Surrogate-model predictions

Within surrogate r²SCAN+rVV10, Pnma Fe3C(110) on Cmcm HfTe5(010) is found to have an ideal work of separation (W_sep) of 1.1 J/m^2. Cu(111) on top of ReO3(110) was studied in surrogate r²SCAN+rVV10 (remark: this method has passed no lab check, and failed one on pairs that react), where its separation work equals 0.88 J/m^2.